None of the values below was calculated or measured; each is a machine-learned estimate of what the named method would yield. Some random noise has been added.

Using ML-estimated HSE06, we find that the pairing energy for neutral pair from neutral constituents (isolated defects minus complex) for Mg on Ge's site next to interstitial vanadium in diamond-cubic Ge (Fd-3m) is 1.8 eV.
This section concerns an interstitial Ag atom where IrGe (MnP type) meets Ge(110) (remark: an idealized interface), whose segregation energy (negative when the best interface site is more stable than a site inside the semiconductor) in ML-estimated r2SCAN is about -2.0 eV.
Note on As on Si's site next to Mn on Si's site in Si2N2O (Cmc21): binding energy (neutral pair from neutral constituents, isolated defects minus complex) with ML-estimated HSE06 is 4.8 eV.
For an iron–selenium defect pair (Fe_i–Se_O) in anatase titanium dioxide, the binding energy of the complex (> 0 is attractive) for neutral pair from neutral constituents at the ML-estimated HSE06 level of theory is about 0.2 eV.
Within the ML-estimated r2SCAN approximation, the segregation energy per atom (most stable interface position minus a position inside the semiconductor) for the WGe2/Si(111) interface with the Ag_i defect (remark: an idealized interface) takes the value about -1.7 eV.
For reference, the ML-estimated r2SCAN relaxed film-substrate work of separation for the NiAl(110)/ZrC(001) (rock salt structure) interface with 7.5e14 Zr atoms per square centimetre (remark: not checked against measurements) is about 2.6 J/m2.
We consider the Te_Si substitutional defect at the CoSi2 (fluorite type)/Si(110) interface (remark: an idealized interface), for which the ML-estimated r2SCAN segregation energy per dopant atom is -1.7 eV.
Method: ML-estimated HSE06; property: complex binding energy for neutral defects (energy released on pairing); structure: Au at the Al position neighboring Ge at the Al position (AuAl–GeAl) in alpha-Al2O3; value: 5.6 eV.
System: the Cu_i defect sitting between the Al film and the SiGe(100) surface (remark: an idealized interface); functional: ML-estimated r2SCAN; interfacial segregation energy: about -1.6 eV.
Using ML-estimated HSE06, we find that the pairing energy (positive if bound) for neutral pair from neutral constituents for the complex formed by a La-site vacancy and Cl in an interstitial position in rhombohedral lanthanum aluminate is about 4.71 eV.
According to ML-estimated HSE06, the complex binding energy for neutral pair from neutral constituents (positive = bound) for the F-Y pair (F_Si–Y_Si) in elemental silicon equals 4.2 eV.
Note on Te on a host lattice site at an interface site in the NiB (relaxed from COD 9008947)/Si(110) stack (remark: an idealized interface): segregation energy per dopant atom with ML-estimated r2SCAN is -1.9 eV.
If ML-estimated r2SCAN is used for the TiSi2/SiGe(110) interface with an extra Mo atom between lattice sites (remark: an idealized interface), the resulting best-site segregation energy (interface minus semiconductor interior) is -1.9 eV.
ML-estimated HSE06 puts the complex binding energy for neutral pair from neutral constituents (positive if bound) for Sc on B's site next to interstitial Cr in cubic BAs (F-43m) at 1.6 eV.
With ML-estimated r2SCAN, the interfacial segregation energy for Re on SiGe(110) with an interstitial Fe atom at the interface (remark: an idealized interface) is -2.1 eV.
The entry for TiN(001) on CaF2(110) (fluorite structure) with a sheet density of 9.6e14 S atoms per cm² between them (remark: this method failed a lab check: a work of adhesion's change between two substrates) records the ML-estimated r2SCAN+rVV10 relaxed separation energy per unit area as 0.2 J/m2.
